Estimated by a model fitted to DFT

formula & space group & case & functional & remark & result \\
\hline
zincite (zinc monoxide) & - & Co–Ge defect pair (Co$_{\mathrm{i}}$–Ge$_{\mathrm{Zn}}$) & surrogate HSE & - & binding energy of the complex for Ge$_{\mathrm{Zn}}^{0}$ + Co$_{\mathrm{i}}^{1+}$ -> (Ge$_{\mathrm{Zn}}$–Co$_{\mathrm{i}}$)$^{1+}$ (positive means attraction) 0.24 eV \\
zinc-blende gallium monoarsenide & - & Ni–Cl defect pair (Ni$_{\mathrm{i}}$–Cl$_{\mathrm{As}}$) & ML-predicted HSE & shallow levels aren't counted & (2+/0) thermodynamic transition level above the valence band edge 0.89 eV \\
beta-gallium sesquioxide & C2/m & P–Li defect pair (P$_{\mathrm{Ga}}$–Li$_{\mathrm{Ga}}$) & surrogate HSE & shallow levels aren't counted & (1+/0) thermodynamic transition level above the valence band edge 1.04 eV \\
2H-aluminium nitride & - & C–vacancy defect pair (C$_{\mathrm{i}}$–Vac$_{\mathrm{N}}$) & ML-HSE & - & binding energy of the complex for Vac$_{\mathrm{N}}^{1+}$ + C$_{\mathrm{i}}^{2-}$ -> (Vac$_{\mathrm{N}}$–C$_{\mathrm{i}}$)$^{1-}$ (positive means attraction) 3.7 eV \\